A fitted model's guesses for materials that may not exist (not first-principles results):

According to ML-r²SCAN, the (100) surface plane of Ga2HgS4 in I-4 has an ionization potential of 6.52 eV.
At the ML-r²SCAN level, the (10-17) surface plane of Ca2AsCl in R-3m shows an ionization potential of 3.81 eV.
According to ML-r2SCAN+rVV10, the (0001) surface plane of MgPb4Se5 in R-3m has an ionization potential of 4.87 eV.
At the ML-r²SCAN level, the (100) surface of Mg9Sb2PN3 in P4/mmm shows an ionization potential of 3.93 eV.
According to ML-r²SCAN, the (111) surface plane of ScY3O6 in Ia-3 has an ionization potential of 5.76 eV.
At the ML-r2SCAN+rVV10 level, the (121) surface plane of Zn5Te4S in I4/m shows an ionization potential of 5.35 eV.
According to ML-r²SCAN, the (10-11) surface of UO3 in R-3 has an ionization potential of 7.48 eV.
At the ML-r2SCAN+U+rVV10 level, the (010) surface plane of TcMoKO7 in Pma2 shows an ionization potential of 7.23 eV.
At the ML-r2SCAN+rVV10 level, the (100) surface plane of SnMn2Te4 in Pnma shows an ionization potential of 5.17 eV.
According to ML-r²SCAN, the (100) surface plane of C15H9NO2 in P-1 has an ionization potential of 5.29 eV.
According to ML-r²SCAN, the (130) surface of CsTb2CuSe4 in Cmcm (remark: 4f levels left out) has an ionization potential of 4.30 eV.
At the ML-r²SCAN level, the (001) surface plane of TeBi2O4 in C2/m shows an ionization potential of 4.96 eV.
At the ML-r²SCAN level, the (112) surface plane of InZn2AgSe4 in I-42m shows an ionization potential of 5.79 eV.
At the ML-r²SCAN level, the (100) surface plane of Be2MgSe3 in Imm2 shows an ionization potential of 6.32 eV.
According to ML-r²SCAN, the (11-1) surface plane of In2LiSi2N5 in C2/c has an ionization potential of 4.87 eV.
According to ML-r²SCAN, the (-121) surface plane of SnO5S in P-1 has an ionization potential of 8.54 eV.
According to ML-r²SCAN, the (10-10) surface plane of LuBaHO2 in P31 has an ionization potential of 4.17 eV.
At the ML-r²SCAN level, the (0001) surface plane of Cu6CoGaMg2O10 in P-3m1 shows an ionization potential of 4.94 eV.
According to ML-r²SCAN, the (1-12) surface plane of CaCs2P2O6 in P-1 has an ionization potential of 4.78 eV.
At the ML-r2SCAN+rVV10 level, the (001) surface plane of AgScTe2 in P-421m shows an ionization potential of 5.22 eV.
At the ML-r²SCAN level, the (11-1) surface plane of Rb3BP2 in C2/c shows an ionization potential of 3.00 eV.
At the ML-r²SCAN level, the (100) surface plane of As2TeS2 in Cmc21 shows an ionization potential of 5.45 eV.
At the ML-r2SCAN+U level, the (210) surface of GaFeO3 in Pnma shows an ionization potential of 6.69 eV.
According to ML-r²SCAN, the (100) surface plane of RbCsC2 in Pnma has an ionization potential of 3.49 eV.